Estimates, from a fitted model

For each compound: ML-estimated out-of-plane lattice constant [Å]; ML-estimated formation enthalpy [eV/atom]; ML-estimated Debye temperature Θ_D [K]; ML-estimated compression modulus [GPa]
P4/nmm FeS0.25O0.75, 7.50 -1.2 380 120
CoNNdO (No. 129), 9.06 -1.8 370 130
Nb<sub>0.45</sub>Ti<sub>0.55</sub>Se<sub>2</sub> (No. 164), 8.65 -1.1 230 46
BeFe<sub>2</sub>P<sub>2</sub> (No. 139), 7.86 -0.55 550 130
Ba<sub>2</sub>CoNbO<sub>6</sub> (No. 87), 7.19 -2.8 450 150
I4/mmm TmNi2B2, 9.48 -0.58 400 170
P63/mmc DyPrIn, 9.31 -0.51 190 53
K<sub>3</sub>TbAs<sub>2</sub>O<sub>8</sub> (No. 164), 9.68 -2.3 340 51
CeFeIn<sub>3</sub> (No. 107), 8.02 -0.35 210 73
I4/mmm Ca2F2Fe2OSe2, 18.86 -2.3 300 68
Ga<sub>2</sub>PtRh<sub>3</sub> (No. 191), 5.21 -0.57 310 210
HoRuPO (No. 129), 8.48 -2.2 370 150
Y<sub>0.65</sub>La<sub>0.35</sub>AsO<sub>4</sub> (No. 141), 8.21 -2.7 440 130
I4/mmm TbFe1.92Cr0.08Ge2, 10.13 -0.51 330 100
YP<sub>2</sub>Rh<sub>2</sub> (No. 139), 9.28 -1.2 390 160
P4/mmm CsCaP4Ru4, 12.01 -0.8 300 65
Ta<sub>1.6</sub>Nb<sub>0.4</sub>Al<sub>0.33</sub>Sn<sub>0.67</sub>C (No. 194), 20.96 -0.51 340 190
Yb<sub>2</sub>Sc<sub>4</sub>FeGe<sub>2</sub> (No. 139), 6.26 -0.63 290 75
NdCdSbO (No. 129), 10.10 -1.7 240 71
ZrO<sub>1.7</sub>S<sub>0.3</sub> (No. 136), 6.80 -3.5 520 170